Machine-learning estimates, not calculations

According to ML-predicted r2SCAN+rVV10, monoclinic Pt3Si(11-1)/hexagonal Zr2InN(0001) has an interfacial work of separation of 5.34 J m-2.
According to ML-predicted r2SCAN+rVV10, P-3m1 Ta2C(0001) on C2/m As2Te3(100) (remark: this method failed a lab check: work of separation) has an interfacial work of separation of 3.02 J m-2.
At the ML-predicted r2SCAN+rVV10 level, cubic V(100)/W(110) (Im-3m) shows an interfacial work of separation of 5.12 J m-2.
According to ML-predicted r2SCAN+rVV10, cubic LaRu2(111)/tetragonal K2MgH4(001) (remark: this method failed a lab check: work of separation) has an interfacial work of separation of 0.7 J m-2.
At the ML-predicted r2SCAN+rVV10 level, hexagonal ThIr5(0001)/hexagonal MoTe2(0001) (remark: this method failed a lab check: work of separation) shows an interfacial work of separation of 1.86 J m-2.
According to ML-predicted r2SCAN+rVV10, P63/mmc Co(0001) on Pm-3m Ni3Si(111) has an interfacial work of separation of 4.82 J m-2.
According to ML-predicted r2SCAN+rVV10, P63/mmc Dy(10-11) on P63/mmc Ta2AlC(0001) has an interfacial work of separation of 3.44 J m-2.
According to ML-predicted r2SCAN+rVV10, I4/mcm Ta2Si(101) on Fm-3m TiN(100) has an interfacial work of separation of 2.84 J m-2.
At the ML-predicted r2SCAN+rVV10 level, cubic VH2(110)/W(100) (Im-3m) shows an interfacial work of separation of 4.41 J m-2.
At the ML-predicted r2SCAN+rVV10 level, monoclinic Pd7Se2(10-1)/cubic K3AuO(110) (remark: this method failed a lab check: work of separation) shows an interfacial work of separation of 0.96 J m-2.
At the ML-predicted r2SCAN+rVV10 level, Pb(111) on TaN-ended Ta2N(−12−11) (ε-Fe2N structure) (remark: this method has passed no lab check, and failed one on pairs that react) shows an interfacial work of separation of 1.91 J m-2.
At the ML-predicted r2SCAN+rVV10 level, hexagonal MoN(11-20)/trigonal Sc2C(0001) shows an interfacial work of separation of 3.66 J m-2.
At the ML-predicted r2SCAN+rVV10 level, Fd-3m HfMo2(110) on P-4m2 Si3Ge(112) [diamond structure (110)] (remark: this method failed a lab check: work of separation) shows an interfacial work of separation of 4.42 J m-2.
At the ML-predicted r2SCAN+rVV10 level, cubic ScRh3(111)/rhombohedral HgIn(01-12) shows an interfacial work of separation of 2.71 J m-2.
At the ML-predicted r2SCAN+rVV10 level, orthorhombic IrGe(001)/orthorhombic BaGeO3(001) (remark: this method failed a lab check: work of separation) shows an interfacial work of separation of 1.05 J m-2.
According to ML-predicted r2SCAN+rVV10, hexagonal WC(10-10)/trigonal CaMg2Sb2(10-11) (remark: this method failed a lab check: work of separation) has an interfacial work of separation of 1.23 J m-2.
At the ML-predicted r2SCAN+rVV10 level, hexagonal LaZn5(10-10)/orthorhombic Pd7Se4(110) shows an interfacial work of separation of 3.14 J m-2.
According to ML-predicted r2SCAN+rVV10, Fd-3m LaPt2(100) on Pca21 CoAsS(010) (remark: this method failed a lab check: work of separation) has an interfacial work of separation of 2.17 J m-2.
According to ML-predicted r2SCAN+rVV10, orthorhombic Pb2OClF(010)/cubic Ge(110) has an interfacial work of separation of 0.63 J m-2.
According to ML-predicted r2SCAN+rVV10, cubic PbTe(100)/tetragonal BiOF(001) has an interfacial work of separation of 0.38 J m-2.
At the ML-predicted r2SCAN+rVV10 level, cubic Cr3Si(111)/hexagonal TiB2(0001) shows an interfacial work of separation of 5.98 J m-2.
At the ML-predicted r2SCAN+rVV10 level, R-3 Mo3Te4(11-20) on Fm-3m Cu(111) shows an interfacial work of separation of 1.04 J m-2.
According to ML-predicted r2SCAN+rVV10, hexagonal Mg(10-10)/cubic Cu(100) has an interfacial work of separation of 2.4 J m-2.
At the ML-predicted r2SCAN+rVV10 level, Ni(111) on CoSi(001) (FeSi structure) (remark: this method has passed no lab check, and failed one on pairs that react) shows an interfacial work of separation of 3.96 J m-2.